Machine-learning estimates, not calculations

| Compound | Symmetry | Case | Functional | Result |
|---|---|---|---|---|
| alpha-aluminum(III) oxide | R-3c | complex formed by interstitial Li and interstitial Be | ML-estimated DFT-HSE06 | binding energy of the complex for n-type limit, EF = Ec (positive if bound) 0.95 eV |
| HfO2 | Pca21 | Mg on Hf's site next to P on O's site | estimated DFT-HSE06 | binding energy of the complex for Mg_{Hf}[2−] + P_{O}[5+] ⇌ (Mg_{Hf}–P_{O})[3+] (positive if bound) 3.67 eV |
| 4H-carborundum | P6₃mc | complex formed by a substitutional Mg impurity at the Si site and a substitutional Ag impurity at the Si site | ML-predicted DFT-HSE06 | binding energy of the complex for Ag_{Si}[0] + Mg_{Si}[1−] ⇌ (Ag_{Si}–Mg_{Si})[1−] (positive if bound) 0.36 eV |